Estimates for ideal, clean interfaces

{"compound": "tetragonal Co2B(110)/tetragonal TaP(103) stack", "method": "estimated r2SCAN+rVV10", "interfacial work of separation [J m-2]": 3.8}
{"compound": "rhombohedral Ni3S2(10-11)/orthorhombic YGe(111) stack", "method": "estimated r2SCAN+rVV10", "interfacial work of separation [J m-2]": 1.8}
{"compound": "tetragonal Ga2Te5(100)/trigonal CaI2(0001) stack", "method": "estimated r2SCAN+rVV10", "interfacial work of separation [J m-2]": 0.2}
{"compound": "RuAl(110) deposited on Ca-terminated CaZrO3(010)", "method": "estimated r2SCAN+rVV10", "remark": "this method failed a lab check: a work of adhesion's change between two substrates", "interfacial work of separation [J m-2]": 1.2}
{"compound": "tetragonal Nb5Te4(100)/trigonal BaSb2O6(10-12) stack", "method": "estimated r2SCAN+rVV10", "remark": "this method failed a lab check: work of separation", "interfacial work of separation [J m-2]": 1}
{"compound": "cubic AuZn(111)/cubic TiC(100) stack", "method": "estimated r2SCAN+rVV10", "interfacial work of separation [J m-2]": 2}
{"compound": "rhombohedral InBO3(10-14)/ferroelectric orthorhombic HfO2(100) stack", "method": "estimated r2SCAN+rVV10", "interfacial work of separation [J m-2]": 1.4}
{"compound": "face-centered cubic Ac(111)/orthorhombic Cu3Sn(100) stack", "method": "estimated r2SCAN+rVV10", "interfacial work of separation [J m-2]": 2.2}
{"compound": "monoclinic Co2Al9(001)/tetragonal BaO2(001) stack", "method": "estimated r2SCAN+rVV10", "remark": "this method failed a lab check: work of separation", "interfacial work of separation [J m-2]": 4.3}
{"compound": "Fe(110) deposited on GaN(10−10)", "method": "estimated r2SCAN+rVV10", "remark": "this method failed its lab check", "interfacial work of separation [J m-2]": 2.8}
{"compound": "Cmcm ScGe(010) on P-62m Pt2Ge(10-10)", "method": "estimated r2SCAN+rVV10", "interfacial work of separation [J m-2]": 2.9}
{"compound": "cubic RuAl(110)/rhombohedral BiAlO3(11-20) stack", "method": "estimated r2SCAN+rVV10", "remark": "this method failed a lab check: work of separation", "interfacial work of separation [J m-2]": 2.7}
{"compound": "tetragonal SrGa4(103)/body-centered cubic Li(110) stack", "method": "estimated r2SCAN+rVV10", "interfacial work of separation [J m-2]": 1.4}
{"compound": "B1 LiH(100)/cubic Cu3TaS4(100) stack", "method": "estimated r2SCAN+rVV10", "interfacial work of separation [J m-2]": 0.7}
{"compound": "cubic AuZn(110)/tetragonal SnO2(110) stack", "method": "estimated r2SCAN+rVV10", "remark": "this method failed a lab check: work of separation", "interfacial work of separation [J m-2]": 1.5}
{"compound": "rhombohedral Zr3O(0001)/rhombohedral Tl2O(0001) stack", "method": "estimated r2SCAN+rVV10", "remark": "this method failed a lab check: work of separation", "interfacial work of separation [J m-2]": 1.3}
{"compound": "F-43m ScPtSb(110) on Fd-3m Ge(110)", "method": "estimated r2SCAN+rVV10", "interfacial work of separation [J m-2]": 1.8}
{"compound": "P-43m Cu3NbSe4(110) on P4/nmm CaHCl(001)", "method": "estimated r2SCAN+rVV10", "interfacial work of separation [J m-2]": 0.3}
{"compound": "L12 VRh3(100)/rock-salt ThGe(100) stack", "method": "estimated r2SCAN+rVV10", "interfacial work of separation [J m-2]": 3.6}
{"compound": "tetragonal TbPO4(110)/cubic GeTe(100) stack", "method": "estimated r2SCAN+rVV10", "interfacial work of separation [J m-2]": 0.3}
{"compound": "Fm-3m YB12(100) on Fd-3m LaRu2(110)", "method": "estimated r2SCAN+rVV10", "interfacial work of separation [J m-2]": 4.4}
{"compound": "hexagonal Ru(10-10)/skutterudite IrAs3(100) stack", "method": "estimated r2SCAN+rVV10", "remark": "this method failed a lab check: work of separation", "interfacial work of separation [J m-2]": 3.3}
{"compound": "C2/c Nb2O5(100) on I41/amd BaCu2O2(100)", "method": "estimated r2SCAN+rVV10", "interfacial work of separation [J m-2]": 1.6}
{"compound": "orthorhombic ZrPtGe(101)/AlB2-type ThNi2(0001) stack", "method": "estimated r2SCAN+rVV10", "interfacial work of separation [J m-2]": 3.8}
{"compound": "rhombohedral PdCoO2(01-12)/rhombohedral BaSnF6(11-20) stack", "method": "estimated r2SCAN+rVV10", "remark": "this method failed a lab check: work of separation", "interfacial work of separation [J m-2]": 0.6}
{"compound": "cubic Ca(110)/cubic AuZn(110) stack", "method": "estimated r2SCAN+rVV10", "interfacial work of separation [J m-2]": 2.6}
{"compound": "cubic PtP2(110)/orthorhombic PrScO3(100) stack", "method": "estimated r2SCAN+rVV10", "interfacial work of separation [J m-2]": 1.5}
{"compound": "cubic MgAu(111)/CdI2-type PdTe2(0001) stack", "method": "estimated r2SCAN+rVV10", "interfacial work of separation [J m-2]": 1.3}
{"compound": "B2 NdCd(111)/cubic BaS(100) stack", "method": "estimated r2SCAN+rVV10", "remark": "this method failed a lab check: work of separation", "interfacial work of separation [J m-2]": 0.9}
{"compound": "orthorhombic Cr3C2(100)/3C-Ag(100) stack", "method": "estimated r2SCAN+rVV10", "interfacial work of separation [J m-2]": 2.7}
{"compound": "tetragonal Dy2O2Te(102)/orthorhombic Ag2BaSnSe4(001) stack", "method": "estimated r2SCAN+rVV10", "interfacial work of separation [J m-2]": 0.5}
{"compound": "Pm-3m MgAu(110) on P63/mmc Ta2AlC(0001)", "method": "estimated r2SCAN+rVV10", "interfacial work of separation [J m-2]": 3.4}